- N12H10Br2O6 (P21/c): ML-r²SCAN+rVV10 effective mass (holes) 8.9 m₀
- non-crystalline boron lithium silicon oxide (B0.72Li0.19Si0.09O1.355): ML-r²SCAN+rVV10 (remark: a learned potential made the glass) modulus of elasticity 42.7 GPa
- SnBe2GeAs4 (I-4), indium incorporated on the germanium sublattice (In_{Ge}): ML-r²SCAN+rVV10 with HSE06 band edges (remark: further charges may be stable) transition level ε(0/-1) measured from the VBM 0.02 eV
- amorphous Si71Al23Y6 oxide: an ML model of a learned potential ρ 2.45 g/cm^3
- MgBe2N2 (10-11)/ferroelectric orthorhombic HfO2 (100) heterostructure: ML-r²SCAN+rVV10 with HSE06 band edges valence band lineup (MgBe2N2 measured from HfO2) 2.75 eV
- film of ScPt on N-terminated diamond (100): ML-r2SCAN interfacial energy σ 1.49 J/m^2
- Y0.5Bi0.5Al0.5Lu0.5O3/AgNbO3 on a (001) AgNbO3 substrate: an ML model of a dielectric-dependent hybrid + SOC (remark: this method failed a lab check) valence band lineup (Y0.5Bi0.5Al0.5Lu0.5O3 measured from AgNbO3) 0.27 eV
- film of TaSi2 on H-terminated diamond (100): ML-r²SCAN with HSE06 band edges (remark: this method failed a lab check) ΦBn 4.91 eV
- Zn0.9375Hg0.0625Se/GaSb0.5P0.5 on a (110) GaAs substrate: ML-HSE06 + SOC (remark: this method failed a lab check) conduction band lineup (GaP0.5Sb0.5 measured from Hg0.0625Zn0.9375Se) 0.22 eV
- ZnSbF7 (Imma): ML-HSE06 estimated bandgap energy 5.52 eV
- Tl3Ta3Al10 (I41/amd): ML-r2SCAN shear modulus 45.3 GPa
- AgAl8CO3F25 (P1): ML-r2SCAN electron band mass 11.2 m₀
- intermetallic Cu3Ni13 (011) surface (Amm2): ML-r2SCAN surface energy per unit area 2.23 J/m^2
- Hg2SrSe2S (P-31c): ML-r2SCAN r2SCAN high-frequency relative permittivity 7.19
- Bi (0001) deposited on Ti-terminated CaTiO3 (010) (orthorhombic perovskite type): ML-r²SCAN+rVV10 with HSE06 band edges ΦBn 0.79 eV
- Ba5Sr5CaZnO12 (P-1): ML-r2SCAN incompressibility 83 GPa